Compound  Symmetry  Case  Method  Remark  Result
scandium monosilicide (001) on top of Ba₃TiS₅(001)  -  -  ML-r²SCAN+rVV10 with HSE06 band edges  this method failed a lab check  electron barrier 0.37 eV
Ba6 Ge1 O22 S1 Sc3 Ta3  No. 8  calculated at 300 K  ML-r2SCAN meta-GGA  -  isotopically pure lattice thermal conductivity 2.83 W/(m K)
Cs₂Se₃(010)/strontium fluoride (111) heterostructure  -  -  ML-r²SCAN+rVV10 with HSE06 band edges  -  valence offset (film less substrate) 5.05 eV
Ti2TaB4  Immm  (010) surface  ML-r2SCAN meta-GGA  -  work function 3.89 eV